Properties predicted by machine learning for materials that may not exist

ZrSb8Se12S2 (space group Pnnm)
functional: ML-r²SCAN+rVV10
incompressibility: 26.7 GPa

Mg8Hg4Te4Se7S (space group R-3m)
functional: ML-r²SCAN+rVV10
incompressibility: 53 GPa

F3Se (space group P2/m)
functional: ML-r²SCAN
incompressibility: 13.8 GPa

K2HgTe2 (space group I-42d)
functional: ML-r²SCAN+rVV10
incompressibility: 20.2 GPa